Estimates for ideal, clean interfaces

Pm-3m ThRh3(111) on Fd-3m CoAl2O4(111) was studied in ML-predicted r2SCAN+rVV10 (remark: this method failed a lab check: work of separation), where its work of separation equals 2.47 J/m².
TaN(110) (rock salt type) with a Sb(0001) overlayer was studied in ML-predicted r2SCAN+rVV10 (remark: this method has passed no lab check, and failed one on pairs that react), where its work of separation equals 1.54 J/m².
P63/mmc V2AlC(0001) on I-42d ZnCN2(110) was studied in ML-predicted r2SCAN+rVV10 (remark: this method failed a lab check: work of separation), where its work of separation equals 2.2 J/m².
Within ML-predicted r2SCAN+rVV10, CuAlS$_{2}$(101) (I$\bar{4}$2d) on a LaTaO$_{4}$(001) (P2$_{1}$/c) substrate is found to have a work of separation of 0.93 J/m².
Within ML-predicted r2SCAN+rVV10, Cu$_{2}$GeTe$_{3}$(101) (Imm2) on a Co$_{2}$B(110) (I4/mcm) substrate is found to have a work of separation of 3.03 J/m².
orthorhombic perovskite-type NaTaO$_{3}$(001) with a Ru(0001) overlayer was studied in ML-predicted r2SCAN+rVV10 (remark: this method failed a lab check: a work of adhesion's change between two substrates), where its work of separation equals 1.26 J/m².
SrMg$_{2}$Sb$_{2}$(0001) (P$\bar{3}$m1) on a BeO(0001)B (P6$_{3}$mc) substrate was studied in ML-predicted r2SCAN+rVV10, where its work of separation equals 1.11 J/m².
ScSe(100) (Fm$\bar{3}$m) on a KHgF$_{3}$(110) (Pm$\bar{3}$m) substrate was studied in ML-predicted r2SCAN+rVV10 (remark: this method failed a lab check: work of separation), where its work of separation equals 3.06 J/m².
Within ML-predicted r2SCAN+rVV10, V$_{3}$Sn(100) (Pm$\bar{3}$n) on an AuZn(100) (Pm$\bar{3}$m) substrate is found to have a work of separation of 2.96 J/m².
orthorhombic perovskite-type LaScO$_{3}$(010) with a Hf(0001) overlayer was studied in ML-predicted r2SCAN+rVV10 (remark: this method failed a lab check: a work of adhesion's change between two substrates), where its work of separation equals 2.11 J/m².
P6/mmm YSi2(10-10) on Imm2 Cu2GeTe3(010) was studied in ML-predicted r2SCAN+rVV10, where its work of separation equals 0.87 J/m².
Within ML-predicted r2SCAN+rVV10, TbAs(100) (Fm$\bar{3}$m) on a LuPO$_{4}$(110) (I4$_{1}$/amd) substrate (remark: this method failed a lab check: work of separation) is found to have a work of separation of 0.69 J/m².